Estimates from a network trained on simulations for real and hypothetical materials.

According to ML-r2SCAN+rVV10, the TaNi$_2$(001) [I4/mmm]/NdBO$_3$(101) [Pnma] interface (remark: this method failed a lab check) has a work of separation W$_{sep}$ of 1.2 J m⁻².
At the ML-r2SCAN+rVV10 level, the MoP(10$\bar{1}$0) [P$\bar{6}$m2]/PtSi(011) [Pnma] interface (remark: this method failed a lab check) shows a work of separation W$_{sep}$ of 2.0 J m⁻².
According to ML-r2SCAN+rVV10, the TiRe(100) [Pm$\bar{3}$m]/DyH$_2$(111) [Fm$\bar{3}$m] interface (remark: this method failed a lab check) has a work of separation W$_{sep}$ of 3.4 J m⁻².
At the ML-r2SCAN+rVV10 level, the YSi$_2$(001) [I4$_1$/amd]/DyCl$_3$(010) [Cmcm] interface (remark: this method failed a lab check) shows a work of separation W$_{sep}$ of 0.2 J m⁻².
At the ML-r2SCAN+rVV10 level, the HfSe$_3$(10$\bar{1}$) [P2$_1$/m]/B(10$\bar{1}$1) [R$\bar{3}$m] interface (remark: this method failed a lab check) shows a work of separation W$_{sep}$ of 1.8 J m⁻².
According to ML-r2SCAN+rVV10, Pm-3m Sr3SnO(100) on Pnma Sr3GeO(010), fit 3 (remark: this method failed a lab check) has a work of separation W$_{sep}$ of 1.4 J m⁻².
According to ML-r2SCAN+rVV10, the TiAl(101) [P4/mmm]/NiAs(10$\bar{1}$0) [P6$_3$/mmc] interface (remark: this method failed a lab check) has a work of separation W$_{sep}$ of 2.7 J m⁻².
At the ML-r2SCAN+rVV10 level, the SnSe(100) [Pnma]/Ba$_2$ZnO$_3$(001) [C2/c] interface (remark: this method failed a lab check) shows a work of separation W$_{sep}$ of 0.7 J m⁻².
At the ML-r2SCAN+rVV10 level, the PbTi$_3$O$_7$(100) [P2$_1$/m]/WSe$_2$(0001) [P6$_3$/mmc] interface (remark: this method failed a lab check) shows a work of separation W$_{sep}$ of 0.3 J m⁻².
According to ML-r2SCAN+rVV10, the Si(111) [Fd$\bar{3}$m]/CdTe(110) [F$\bar{4}$3m] interface (remark: this method failed a lab check) has a work of separation W$_{sep}$ of 1.3 J m⁻².
According to ML-r2SCAN+rVV10, the Mg(0001) [P6$_3$/mmc]/RbLuS$_2$(0001) [R$\bar{3}$m] interface (remark: this method failed a lab check) has a work of separation W$_{sep}$ of 0.2 J m⁻².
According to ML-r2SCAN+rVV10, P-4m2 AlInAs2(001) [zincblende (100)] on F-43m InP(100) (remark: this method failed a lab check) has a work of separation W$_{sep}$ of 1.9 J m⁻².
According to ML-r2SCAN+rVV10, the Pt$_2$Si(112) [I4/mmm]/TiC(100) [Fm$\bar{3}$m] interface, lattice match 2 (remark: this method failed a lab check) has a work of separation W$_{sep}$ of 2.4 J m⁻².
According to ML-r2SCAN+rVV10, the La$_2$O$_2$S(0001) [P$\bar{3}$m1]/ZnS(111)B [F$\bar{4}$3m] interface, lattice match 2 (remark: this method failed a lab check) has a work of separation W$_{sep}$ of 1.0 J m⁻².
At the ML-r2SCAN+rVV10 level, Fd-3m Fe3O4(111) on Fm-3m TiN(100) (remark: this method failed a lab check) shows a work of separation W$_{sep}$ of 2.1 J m⁻².
At the ML-r2SCAN+rVV10 level, P63/mmc Re(0001) on Immm LiC(101) (remark: this method failed a lab check) shows a work of separation W$_{sep}$ of 1.7 J m⁻².
According to ML-r2SCAN+rVV10, the BaF$_2$(111) [Fm$\bar{3}$m]/ZnAl$_2$S$_4$(100) [Fd$\bar{3}$m] interface (remark: this method failed a lab check) has a work of separation W$_{sep}$ of 0.7 J m⁻².
According to ML-r2SCAN+rVV10, the LaZn(110) [Pm$\bar{3}$m]/Sr$_3$Ti$_2$O$_7$(001) [I4/mmm] interface (remark: this method failed a lab check) has a work of separation W$_{sep}$ of 1.4 J m⁻².
According to ML-r2SCAN+rVV10, the PaAs$_2$(101) [P4/nmm]/BAs(110) [F$\bar{4}$3m] interface (remark: this method failed a lab check) has a work of separation W$_{sep}$ of 1.6 J m⁻².
According to ML-r2SCAN+rVV10, the Ti$_3$AlN(100) [Pm$\bar{3}$m]/CrO$_2$(100) [P4$_2$/mnm] interface (remark: this method failed a lab check) has a work of separation W$_{sep}$ of 4.6 J m⁻².
According to ML-r2SCAN+rVV10, I4/mmm WSi2(001) on P-3m1 HfSe2(0001) (remark: this method failed a lab check) has a work of separation W$_{sep}$ of 0.6 J m⁻².
According to ML-r2SCAN+rVV10, the LiTl(110) [Pm$\bar{3}$m]/MoB$_2$(01$\bar{1}$2) [R$\bar{3}$m] interface (remark: this method failed a lab check) has a work of separation W$_{sep}$ of 2.2 J m⁻².
At the ML-r2SCAN+rVV10 level, the SrCl$_2$(111) [Fm$\bar{3}$m]/As$_2$Te$_3$(001) [C2/m] interface (remark: this method failed a lab check) shows a work of separation W$_{sep}$ of 0.2 J m⁻².
According to ML-r2SCAN+rVV10, Pm-3m CsPbF3(110) on Fm-3m Pb(100) (remark: this method failed a lab check) has a work of separation W$_{sep}$ of 0.4 J m⁻².
According to ML-r2SCAN+rVV10, the Al(100) [Fm$\bar{3}$m]/ZrC(100) [Fm$\bar{3}$m] interface (remark: this method failed a lab check) has a work of separation W$_{sep}$ of 2.1 J m⁻².
At the ML-r2SCAN+rVV10 level, the CdF$_2$(110) [Fm$\bar{3}$m]/SrZrO$_3$(010) [Pnma] interface (remark: this method failed a lab check) shows a work of separation W$_{sep}$ of 1.7 J m⁻².
At the ML-r2SCAN+rVV10 level, P63/mmc Os(0001) on C2/m TaAs2(10-1) (remark: this method failed a lab check) shows a work of separation W$_{sep}$ of 2.8 J m⁻².
At the ML-r2SCAN+rVV10 level, the Lu(10$\bar{1}$1) [P6$_3$/mmc]/BaCl$_2$(100) [Pnma] interface (remark: this method failed a lab check) shows a work of separation W$_{sep}$ of 0.9 J m⁻².
At the ML-r2SCAN+rVV10 level, the WC(10$\bar{1}$0) [P$\bar{6}$m2]/KDyS$_2$(10$\bar{1}$4) [R$\bar{3}$m] interface (remark: this method failed a lab check) shows a work of separation W$_{sep}$ of 0.9 J m⁻².
At the ML-r2SCAN+rVV10 level, the Pd$_7$Se$_2$(001) [P2$_1$/c]/TiS$_3$(001) [P2$_1$/m] interface (remark: this method failed a lab check) shows a work of separation W$_{sep}$ of 1.1 J m⁻².
According to ML-r2SCAN+rVV10, the SrF$_2$(110) [Fm$\bar{3}$m]/LiTaO$_3$(11$\bar{2}$0) [R3c] interface (remark: this method failed a lab check) has a work of separation W$_{sep}$ of 1.0 J m⁻².
According to ML-r2SCAN+rVV10, the Ta(110) [Im$\bar{3}$m]/LuRh$_2$(110) [Fd$\bar{3}$m] interface (remark: this method failed a lab check) has a work of separation W$_{sep}$ of 4.9 J m⁻².